Rough figures, taken from calculations and perturbed at random.

The short answer is that the approximate r²SCAN (VASP, relaxed, k points: 4) ΔSBH for electrons for P_Si at the a-Ti0.50Si0.50/Si contact (plane 5, site 1, 4 Si neighbours, sample 3) is about -0.28 eV.
The approximate r²SCAN (VASP, relaxed, k points: 4) data give the ΔSBH for electrons for the Ga-for-Si substitution in layer 2 of a-Ti0.50Si0.50/Si interface sample 9 (site 4, NN: 2 Ti + 4 Si) as 0.1 eV.
Going by approximate r²SCAN (VASP, unrelaxed), the ΔSBH for electrons for Se_Si at the a-Ni0.50Si0.50/Si contact (plane 1, site 1, 4 Si neighbours, sample 3) should be -0.65 eV.
[approximate HSE06 with spin–orbit coupling] The ΔSBH for electrons for P for Si in plane 1 (site 4, with 1 Ni and 4 Si as neighbours) at a contact of amorphous Ni0.50Si0.50 on Si, sample 3 is -0.43 eV.
For In_Si at the a-Ti0.50Si0.50/Si contact (plane 3, site 2, 4 Si neighbours, sample 5), we find the approximate r²SCAN (VASP, relaxed, spin orbit: False) ΔSBH for electrons to be about 0.25 eV.
The ΔSBH for electrons that approximate r²SCAN (Ansatz, on VASP's structure) assigns to substitutional Se on Si site 2 (5 Ti and 3 Si neighbors) in the film of the amorphous Ti0.50Si0.50/Si contact (sample 1) is 0.2 eV.
The approximate r²SCAN (VASP, relaxed, k points: 4, spin orbit: False) functional places the ΔSBH for electrons for Sb_Si at the a-Ti0.50Si0.50/Si contact (plane 4, site 1, 4 Si neighbours, sample 14) at -0.60 eV.
The ΔSBH for electrons obtained with approximate r²SCAN (VASP, relaxed) for substitutional P on Si site 2 (5 Ti and 2 Si neighbors) in the film of the amorphous Ti0.50Si0.50/Si contact (sample 23) is -0.01 eV.
Next is substitutional Se on Si site 1 (4 Ti and 1 Si neighbors) in the film of the amorphous Ti0.50Si0.50/Si contact (sample 1), where approximate HSE06 with spin–orbit coupling puts the ΔSBH for electrons at about -0.12 eV.
The approximate r²SCAN (VASP, unrelaxed, k points: 2) number for the ΔSBH for electrons of the gallium dopant replacing germanium at site 3 of atomic plane 4 (coordinated by 1 Ge and 3 Si) at the interface between Si0.5Ge0.5 and amorphous Ti0.50(Si,Ge)0.50, sample 4 is about 0.6 eV.
For As_Si at the a-Ti0.50Si0.50/Si contact (plane 4, site 4, 4 Si neighbours, sample 14), we find the approximate HSE06 (VASP, unrelaxed, k points: 2) ΔSBH for electrons to be about -0.6 eV.
Using approximate r²SCAN (Ansatz, on VASP's structure), we find that the ΔSBH for electrons for interstitial Sn in the amorphous film of an a-Ti0.50Si0.50/Si contact (site 1, 4 Ti and 5 Si neighbors, sample 23) is about -0.2 eV.
The predicted ΔSBH for electrons for substitutional Sb on the Ge site coordinated by 1 Ti and 4 Ge (site 1) in an amorphous Ti0.33(Si,Ge)0.67 contact layer on Si0.5Ge0.5 (sample 2), using approximate r²SCAN (VASP, unrelaxed, k points: 4, spin orbit: False), is -0.14 eV.
For Ga substituting for Ge in an amorphous Ti0.62(Si,Ge)0.38 contact film on Si0.5Ge0.5 (sample 1, site 10, 8 Ti and 1 Si neighbors), the approximate HSE06 with spin–orbit coupling ΔSBH for electrons is -0.12 eV.
